These calculated values have been blurred a little, so none is exact

GaN, C–Ca defect pair ($\mathrm{C_{N}}$–$\mathrm{Ca_{Ga}}$) by approximate HSE06 → association energy (($\mathrm{C_{N}}$–$\mathrm{Ca_{Ga}}$) (q = +2) from $\mathrm{C_{N}}$ (q = +1) + $\mathrm{Ca_{Ga}}$ (q = +1), energy released on pairing) 2.42 eV